Properties predicted by machine learning for materials that may not exist (not simulated directly).

Within ML-DD-RSH-CAM, P on Na's site in Na3P4 (R-3c) (remark: further charges may be stable) is found to have a transition level above valence band (+1/0) of 0.97 eV.
WMnO3(2-1-11) surface (P-31m) was studied in ML-DFT-PBEsol, where its ionization energy equals 4.41 eV.
ZnSmCsTe3 (Cmcm) was studied in ML-DFT-r2SCAN, where its static permittivity equals 12.1.
Within ML-r2SCAN+U, CrLaO4 (I4122) (remark: without LO-TO splitting) is found to have a top optical phonon of 861 cm-1.